ML-DFT (r2SCAN) gives lithium cobalt nickel telluride (Li2CoNiTe8) (space group P2/c) a transport spin polarization of 25 %. ML-DFT (r2SCAN) predicts that Sr4IrAl (space group C2/c) has a transport spin polarization of -6 %. ML-DFT (r2SCAN) gives Nb6Mn7 (space group R-3m) a transport spin polarization of 1 %. ML-DFT (r2SCAN) gives titanium cobalt gallium carbide (TiCo3Ga2C2) (space group P3m1) a transport spin polarization of 10 %. ML-DFT (r2SCAN) predicts that intermetallic Nb6Fe5Rh (space group Immm) has a transport spin polarization of 23 %. ML-DFT (r2SCAN) gives Ti3Ni2Ga (space group Fd-3m) a transport spin polarization of 13 %. ML-DFT (r2SCAN) gives intermetallic CoNi3 (space group Pm-3m) a transport spin polarization of 43 %. ML-DFT (r2SCAN) predicts that intermetallic Ca2Mg3Co (space group R-3m) has a transport spin polarization of 34 %. ML-DFT (r2SCAN) predicts that Ac3Nb3B2OsRu5 (space group P3m1) has a transport spin polarization of -1 %. ML-DFT (r2SCAN) predicts that calcium iridium silicide (Ca2Ir3Si) (space group R-3m) has a transport spin polarization of 3 %. ML-DFT (r2SCAN) gives intermetallic GdCoPd (space group P-62m) a transport spin polarization of 12 %. ML-DFT (r2SCAN) predicts that intermetallic Ca3La6MnFe2 (space group R3m) has a transport spin polarization of 9 %. ML-r²SCAN+rVV10 predicts that vanadium molybdenum selenide (VMoSe4) (space group P-6m2) has a transport spin polarization of 2 %. ML-DFT (r2SCAN) gives intermetallic Co6Bi3IrPd6 (space group Cmcm) a transport spin polarization of 47 %. ML-DFT (r2SCAN) gives EuBa5Nb4O15 (space group R-3m) a transport spin polarization of 24 %. ML-DFT (r2SCAN) gives Mn2Co2IrNiGa2 (space group P-4m2) a transport spin polarization of 70 %. ML-DFT (r2SCAN) gives intermetallic MnFe5Y6 (space group Cmmm) a transport spin polarization of 41 %. ML-DFT (r2SCAN) gives intermetallic Y2CoRuCu2 (space group P-4m2) a transport spin polarization of 16 %. ML-DFT (r2SCAN) gives MnFeIr4Zn2 (space group P4/mmm) a transport spin polarization of 29 %. ML-DFT (r2SCAN) gives intermetallic MnAg2 (space group Fd-3m) a transport spin polarization of 39 %. ML-DFT (r2SCAN) gives intermetallic La4YScNi18 (space group P4/mmm) a transport spin polarization of 7 %. ML-DFT (r2SCAN) predicts that EuScAu (space group P4/nmm) has a transport spin polarization of -6 %. ML-r²SCAN+rVV10 predicts that MgIrCl6 (space group C2) has a transport spin polarization of -98 %. ML-r²SCAN+U predicts that Ca2Tb2Co4Cu3O15 (space group R-3) (remark: 4f moments left out) has a transport spin polarization of 93 %.